Estimates for ideal, clean interfaces

Q: What does surrogate r²SCAN+rVV10 give for LiOH(001) on top of ferroelectric orthorhombic HfO2(100)?
A: The work of separation is 1.14 J m-2.

Q: What does surrogate r²SCAN+rVV10 give for the Na(110)–brookite-structured TiO2(001) interface (remark: this method failed a lab check: a work of adhesion's change between two substrates)?
A: The work of separation is 1.15 J m-2.

Q: What does surrogate r²SCAN+rVV10 give for P63/mmc YCuO2(11-22) on I4/mmm Ba2ZnN2(001)?
A: The work of separation is 1.54 J m-2.

Q: What does surrogate r²SCAN+rVV10 give for Fm-3m NbN(100) on Fm-3m NdSb(100)?
A: The work of separation is 1.47 J m-2.